Estimates for ideal, clean interfaces

Calculations on a Ni (100)/Zr2N2S (0001) stack with estimated r2SCAN+rVV10 (remark: this method failed a lab check: work of separation) yield a work of separation of 2.8 J/m².
Calculations on P4/nmm PaAs2(001) on Fm-3m CeO2(111) with estimated r2SCAN+rVV10 (remark: this method failed a lab check: work of separation) yield a work of separation of 1.5 J/m².
Calculations on a Tc (0001)/Ta2B (211) stack with estimated r2SCAN+rVV10 yield a work of separation of 5.5 J/m².
With estimated r2SCAN+rVV10, we obtain for a Nb3Sn (110)/Cu3Sn (100) stack a work of separation of 3.7 J/m².
With estimated r2SCAN+rVV10, we obtain for a Ni (111)/LaZn5 (0001) stack a work of separation of 3.5 J/m².
Calculations on a CoSn2 (101)/δ-NbN (100) stack with estimated r2SCAN+rVV10 yield a work of separation of 1.4 J/m².
With estimated r2SCAN+rVV10, we obtain for Fm-3m Rh(111) on I-42d CuInS2(101) (remark: this method failed a lab check: work of separation) a work of separation of 2.2 J/m².
Calculations on a Mo2N (001)/NbB (001) stack with estimated r2SCAN+rVV10 yield a work of separation of 4.2 J/m².
With estimated r2SCAN+rVV10, we obtain for a Gd2BiO2 (101)/ZrTe2 (0001) stack a work of separation of 0.7 J/m².
With estimated r2SCAN+rVV10, we obtain for a WN (10-10)/YGe3 (001) stack a work of separation of 1.4 J/m².
Calculations on a KAs (010)/CaIr2P2 (0001) stack with estimated r2SCAN+rVV10 yield a work of separation of 0.9 J/m².
Calculations on F-43m AgI(110) on P21/c Ag2SiS3(001) with estimated r2SCAN+rVV10 yield a work of separation of 0.2 J/m².
With estimated r2SCAN+rVV10, we obtain for a CuAlTe2 (110)/SrBi2O4 (100) stack a work of separation of 0.8 J/m².
Calculations on a Nb3Al2C (110)/AuSn (10-11) stack with estimated r2SCAN+rVV10 yield a work of separation of 2.7 J/m².
Calculations on an Y2BiO2 (001)/FeB (210) stack with estimated r2SCAN+rVV10 yield a work of separation of 2.7 J/m².
With estimated r2SCAN+rVV10, we obtain for a MgAg (100)/V3S (110) stack a work of separation of 2.3 J/m².
With estimated r2SCAN+rVV10, we obtain for K(110) on BeO(11−20) (wurtzite structure) (remark: this method failed a lab check: a work of adhesion's change between two substrates) a work of separation of 0.4 J/m².
With estimated r2SCAN+rVV10, we obtain for Fm-3m YB12(110) on Fd-3m ZrW2(100) a work of separation of 5.3 J/m².
Calculations on Cmcm CsCuO(010) on Pm-3m KHgF3(110) with estimated r2SCAN+rVV10 yield a work of separation of 0.7 J/m².
With estimated r2SCAN+rVV10, we obtain for a Cu (100)/Ni3S2 (10-11) stack a work of separation of 2.1 J/m².
Calculations on P4/mmm TiAl(101) on R-3m RbTmS2(10-14) with estimated r2SCAN+rVV10 (remark: this method failed a lab check: work of separation) yield a work of separation of 1.2 J/m².
Calculations on Fm-3m AcH2(111) on P63mc Ru7B3(0001) with estimated r2SCAN+rVV10 yield a work of separation of 3.1 J/m².
With estimated r2SCAN+rVV10, we obtain for a ZrIr3 (111)/tetragonal MoO2 (100) stack a work of separation of 2.7 J/m².
With estimated r2SCAN+rVV10, we obtain for a ScGe (010)/CdF2 (111) stack (remark: this method failed a lab check: work of separation) a work of separation of 1.4 J/m².
With estimated r2SCAN+rVV10, we obtain for a NbPd3 (112)/Cu (111) stack a work of separation of 3.6 J/m².
With estimated r2SCAN+rVV10, we obtain for a cubic HfO2 (111)/Ag2GeS3 (100) stack a work of separation of 0.4 J/m².
With estimated r2SCAN+rVV10, we obtain for P4/nmm Ta2Se(001) on Fm-3m Cu(100) a work of separation of 1.1 J/m².
With estimated r2SCAN+rVV10, we obtain for a Sr3SnO (110)/LiI (110) stack (remark: this method failed a lab check: work of separation) a work of separation of 0.6 J/m².
With estimated r2SCAN+rVV10, we obtain for Pm-3m LaCd(100) on P42/nmc HfO2(001) (remark: this method failed a lab check: work of separation) a work of separation of 1.7 J/m².
Calculations on a NbIr (110)/NiSi2 (111) stack with estimated r2SCAN+rVV10 yield a work of separation of 3.8 J/m².
Calculations on P6/mmm TaB2(0001) on I-42d CuInS2(101) with estimated r2SCAN+rVV10 (remark: this method failed a lab check: work of separation) yield a work of separation of 3.2 J/m².
Calculations on a MgNb2O6 (100)/BaZnO2 (0001) stack with estimated r2SCAN+rVV10 yield a work of separation of 1.7 J/m².